Machine-learning estimates, not calculations

{"formula": "cubic ThSe(100)/tetragonal Zr2Si(101) interface", "xc": "ML-predicted r2SCAN+rVV10", "work of separation [J m⁻²]": 2.13}
{"formula": "rhombohedral PtTe(0001)/tetragonal Nb21S8(110) interface", "xc": "ML-predicted r2SCAN+rVV10", "work of separation [J m⁻²]": 2.35}
{"formula": "I4/mmm In(110) on Fd-3m SrPd2(110)", "xc": "ML-predicted r2SCAN+rVV10", "work of separation [J m⁻²]": 2.32}
{"formula": "Sn(100) on LaGaO3(010) (orthorhombic perovskite structure)", "xc": "ML-predicted r2SCAN+rVV10", "remark": "this method failed a lab check: a work of adhesion's change between two substrates", "work of separation [J m⁻²]": 1.37}
{"formula": "tetragonal IrO2(100)/orthorhombic BiGaO3(001) interface", "xc": "ML-predicted r2SCAN+rVV10", "remark": "this method failed a lab check: work of separation", "work of separation [J m⁻²]": 1.59}
{"formula": "NiAl(110) deposited on CuAl2-type W2B(101)", "xc": "ML-predicted r2SCAN+rVV10", "remark": "this method has passed no lab check, and failed one on pairs that react", "work of separation [J m⁻²]": 4.01}
{"formula": "R-3m PdCoO2(01-12) on R3c Ag3AsS3(11-20)", "xc": "ML-predicted r2SCAN+rVV10", "remark": "this method failed a lab check: work of separation", "work of separation [J m⁻²]": 1.16}
{"formula": "Ce(001) deposited on tungsten carbide-type MoC(10−11)", "xc": "ML-predicted r2SCAN+rVV10", "remark": "this method has passed no lab check, and failed one on pairs that react", "work of separation [J m⁻²]": 3.48}
{"formula": "P-3m1 SiTe2(0001) on P4/mbm V3B2(201)", "xc": "ML-predicted r2SCAN+rVV10", "work of separation [J m⁻²]": 2.44}
{"formula": "trigonal PtTe2(0001)/tetragonal SrWO4(101) interface", "xc": "ML-predicted r2SCAN+rVV10", "remark": "this method failed a lab check: work of separation", "work of separation [J m⁻²]": 0.33}
{"formula": "hexagonal Zr(10-11)/cubic HfC(100) interface", "xc": "ML-predicted r2SCAN+rVV10", "work of separation [J m⁻²]": 3.23}
{"formula": "hexagonal Re(10-11)/cubic ErMg(110) interface", "xc": "ML-predicted r2SCAN+rVV10", "work of separation [J m⁻²]": 3.7}
{"formula": "tetragonal TaAs(103)/cubic LaSb(100) interface", "xc": "ML-predicted r2SCAN+rVV10", "work of separation [J m⁻²]": 0.99}
{"formula": "tetragonal In(110)/cubic RuAl(110) interface", "xc": "ML-predicted r2SCAN+rVV10", "work of separation [J m⁻²]": 2.81}
{"formula": "tetragonal VNi3(001)/cubic ThTe(100) interface", "xc": "ML-predicted r2SCAN+rVV10", "work of separation [J m⁻²]": 4.21}
{"formula": "hexagonal Co(10-10)/trigonal Sm2O2S(0001) interface", "xc": "ML-predicted r2SCAN+rVV10", "remark": "this method failed a lab check: work of separation", "work of separation [J m⁻²]": 1.63}